Machine-learning estimates, not calculations

ML-r²SCAN+rVV10 predicts that Al (001) on top of LiTaO₃ (10−10) (lithium niobate type) (remark: this method failed a lab check: a work of adhesion's change between two substrates) has a work of interfacial separation per unit area of 1.09 J m-2.
ML-r²SCAN+rVV10 gives Pb (001) on top of BaO (110) (rock salt type) (remark: this method failed a lab check: a work of adhesion's change between two substrates) a work of interfacial separation per unit area of 0.76 J m-2.